Estimated by a model fitted to DFT

Compound; Functional; Remark; Ideal work of separation [J/m²]
Im-3m Cr(100) on R-3m RbYS2(10-14); ML-r²SCAN+rVV10; this method failed a lab check: work of separation; 0.8
Fm-3m HoTe(100) on Pm-3m Ti3AlC(100); ML-r²SCAN+rVV10; -; 2.24
I41/a SrWO4(001) on Pn-3m Ag2O(100); ML-r²SCAN+rVV10; -; 0.86
W2C(111)/NdPdBi(110); ML-r²SCAN+rVV10; this method failed a lab check: work of separation; 2.72
Fm-3m Ac(111) on P-3m1 TiTe2(0001); ML-r²SCAN+rVV10; -; 1.59
ZrRu(110)/Hf5Ge3(10-10); ML-r²SCAN+rVV10; -; 4.35
rhombohedral InSe(0001)/CaCrO4(101); ML-r²SCAN+rVV10; -; 0.3
BaZnO2(10-10)/MgF2(110); ML-r²SCAN+rVV10; -; 1.41